Estimated by a model fitted to DFT

According to ML-estimated r2SCAN+rVV10, tetragonal Ti2N(110)/trigonal MgI2(0001) (remark: this method failed a lab check: work of separation) has a work per unit area to separate the interface into two free surfaces of 0.49 J/m^2.
According to ML-estimated r2SCAN+rVV10, Rh(111) on NaCl(110) (rock salt structure) (remark: this method failed a lab check: a work of adhesion's change between two substrates) has a reversible work per unit area to separate the interface into two free surfaces of 0.61 J/m^2.
At the ML-estimated r2SCAN+rVV10 level, orthorhombic Na2PtO2(010)/tetragonal SrHCl(001) shows a work per unit area to separate the interface into two free surfaces of 0.42 J/m^2.
At the ML-estimated r2SCAN+rVV10 level, tetragonal Sn(110)/rhombohedral Bi2Te3(0001) (remark: this method failed a lab check: work of separation) shows a work per unit area to separate the interface into two free surfaces of 0.35 J/m^2.
At the ML-estimated r2SCAN+rVV10 level, tetragonal TiAl(001)/hexagonal Si3N4(11-20) (remark: this method failed a lab check: work of separation) shows a work per unit area to separate the interface into two free surfaces of 4.01 J/m^2.
According to ML-estimated r2SCAN+rVV10, P-4m2 Ga2AsP(001) [zincblende (100)] on P4/nmm PbClF(001) has a work per unit area to separate the interface into two free surfaces of 0.55 J/m^2.
According to ML-estimated r2SCAN+rVV10, P-3m1 BaMg2P2(0001) on P-3m1 SrMg2Bi2(0001) has a work per unit area to separate the interface into two free surfaces of 0.86 J/m^2.
According to ML-estimated r2SCAN+rVV10, tetragonal Sn(101)/tetragonal FeNi(100) has a work per unit area to separate the interface into two free surfaces of 2.94 J/m^2.
According to ML-estimated r2SCAN+rVV10, tetragonal Hf2Ge(101)/hexagonal La(0001) has a work per unit area to separate the interface into two free surfaces of 2.51 J/m^2.
At the ML-estimated r2SCAN+rVV10 level, P63/mmc C(0001) on P213 CoSi(111) shows a work per unit area to separate the interface into two free surfaces of 0.65 J/m^2.
According to ML-estimated r2SCAN+rVV10, hexagonal Be(0001)/cubic Pd3Sn(110) has a work per unit area to separate the interface into two free surfaces of 3.58 J/m^2.
At the ML-estimated r2SCAN+rVV10 level, Cmc21 Si2N2O(010) on P63/mmc BN(0001) shows a work per unit area to separate the interface into two free surfaces of 0.37 J/m^2.
At the ML-estimated r2SCAN+rVV10 level, Pm-3m ZrRh3(100) on Fd-3m Si(111) (remark: this method failed a lab check: work of separation) shows a work per unit area to separate the interface into two free surfaces of 5.32 J/m^2.
At the ML-estimated r2SCAN+rVV10 level, cubic Pd(100)/cubic RbCl(110) (remark: this method failed a lab check: work of separation) shows a work per unit area to separate the interface into two free surfaces of 0.61 J/m^2.
According to ML-estimated r2SCAN+rVV10, hexagonal Zr5Al3C(10-10)/tetragonal AgLaOS(001) (remark: this method failed a lab check: work of separation) has a work per unit area to separate the interface into two free surfaces of 2.52 J/m^2.
According to ML-estimated r2SCAN+rVV10, cubic GaAs(100)/tetragonal SnF4(001) has a work per unit area to separate the interface into two free surfaces of 1.03 J/m^2.
At the ML-estimated r2SCAN+rVV10 level, cubic V3Ge(111)/hexagonal MoS2(0001) (remark: this method failed a lab check: work of separation) shows a work per unit area to separate the interface into two free surfaces of 1.53 J/m^2.
According to ML-estimated r2SCAN+rVV10, the interface between La(001) and TaB(111) (CrB type) (remark: this method has passed no lab check, and failed one on pairs that react) has a reversible work per unit area to separate the interface into two free surfaces of 2.97 J/m^2.
At the ML-estimated r2SCAN+rVV10 level, cubic HfRu(111)/tetragonal RuO2(100) shows a work per unit area to separate the interface into two free surfaces of 3.72 J/m^2.
At the ML-estimated r2SCAN+rVV10 level, cubic Mo3Al2C(100)/cubic PbS(100) (remark: this method failed a lab check: work of separation) shows a work per unit area to separate the interface into two free surfaces of 1.78 J/m^2.
According to ML-estimated r2SCAN+rVV10, rhombohedral Ba2NF(01-12)/rhombohedral KErS2(0001) has a work per unit area to separate the interface into two free surfaces of 1.37 J/m^2.
At the ML-estimated r2SCAN+rVV10 level, Fd-3m LuIr2(110) on Im-3 CoSb3(110) (remark: this method failed a lab check: work of separation) shows a work per unit area to separate the interface into two free surfaces of 3.15 J/m^2.
According to ML-estimated r2SCAN+rVV10, Pm-3m FeNi3(111) on C2/c SnNb2O6(100) (remark: this method failed a lab check: work of separation) has a work per unit area to separate the interface into two free surfaces of 1.06 J/m^2.
According to ML-estimated r2SCAN+rVV10, the interface between V(110) and WB(112) (α-MoB type) (remark: this method has passed no lab check, and failed one on pairs that react) has a reversible work per unit area to separate the interface into two free surfaces of 5.48 J/m^2.
At the ML-estimated r2SCAN+rVV10 level, the interface between Bi(0001) and GeO2(101) (rutile structure) (remark: this method failed a lab check: a work of adhesion's change between two substrates) shows a reversible work per unit area to separate the interface into two free surfaces of 0.48 J/m^2.
At the ML-estimated r2SCAN+rVV10 level, monoclinic NbAs2(20-1)/cubic V3Sb(110) shows a work per unit area to separate the interface into two free surfaces of 4.11 J/m^2.
According to ML-estimated r2SCAN+rVV10, Pnma SrHfO3(010) on Pm-3m BaSnO3(100) has a work per unit area to separate the interface into two free surfaces of 3.13 J/m^2.
At the ML-estimated r2SCAN+rVV10 level, tetragonal ZnF2(110)/rhombohedral CuInO2(01-12) shows a work per unit area to separate the interface into two free surfaces of 0.71 J/m^2.
At the ML-estimated r2SCAN+rVV10 level, tetragonal Pt2Si(112)/orthorhombic NdRhO3(100) (remark: this method failed a lab check: work of separation) shows a work per unit area to separate the interface into two free surfaces of 2.16 J/m^2.
At the ML-estimated r2SCAN+rVV10 level, cubic GaSb(111)B/trigonal Ag2BaS2(0001) shows a work per unit area to separate the interface into two free surfaces of 0.96 J/m^2.
At the ML-estimated r2SCAN+rVV10 level, monoclinic HfSe3(101)/orthorhombic CdP2(100) shows a work per unit area to separate the interface into two free surfaces of 0.42 J/m^2.
According to ML-estimated r2SCAN+rVV10, rhombohedral Ni3S2(10-11)/cubic NbIr3(100) has a work per unit area to separate the interface into two free surfaces of 3.4 J/m^2.